Rough figures, taken from calculations and perturbed at random

Within approximate DFT-HSE06, the complex formed by a vacant O site and Y incorporated on the Hf sublattice in hafnon (HfSiO4) is found to have a binding energy (positive if they attract) (Y_Hf(-1) + v_O(-2) → Y_Hf–v_O(-3)) of -0.87 eV.
Within approximate DFT-HSE06, the complex formed by F incorporated on the C sublattice and B incorporated on the C sublattice in 4H-SiC is found to have a transition level above valence band (+2/0) of 1.81 eV.
Within approximate DFT-r2SCAN, He interstitial migration in Si (net charge 0) is found to have a migration barrier (in all three dimensions) of 0.82 eV.
The complex formed by In incorporated on the Hf sublattice and Ca incorporated on the Hf sublattice in monoclinic HfO2 was studied in approximate DFT-HSE06 (remark: the host may rearrange around Ca_Hf–In_Hf(0); the host may rearrange around Ca_Hf(0)), where its binding energy (positive if they attract) (Ca_Hf(0) + In_Hf(0) → Ca_Hf–In_Hf(0)) equals 1.08 eV.
Within approximate DFT-HSE06, Mg on In's site next to Si on In's site in bixbyite In2O3 (Ia-3) is found to have a transition level above valence band (+1/0) of 1.31 eV.
Within approximate DFT-HSE06, the complex formed by Mg incorporated on the Hf sublattice and Mg incorporated on the Hf sublattice in ordered Hf0.5Zr0.5O2 (Pc) (compositionally ordered alloy) (remark: the host may rearrange around Mg_Hf–Mg_Hf(-2)) is found to have a binding energy (positive if they attract) (Mg_Hf(-1) + Mg_Hf(-1) → Mg_Hf–Mg_Hf(-2)) of 1.16 eV.
The complex formed by Ti incorporated on the Al sublattice and Li incorporated on the Al sublattice in AlN was studied in approximate DFT-HSE06, where its binding energy (positive if they attract) (Li_Al(-2) + Ti_Al(0) → Li_Al–Ti_Al(-2)) equals 0.44 eV.
Ga interstitial migration in ordered zinc-blende Si0.5Ge0.5 (singly positive) was studied in approximate DFT-HSE06, where its migration barrier (in all three dimensions) equals 1.76 eV.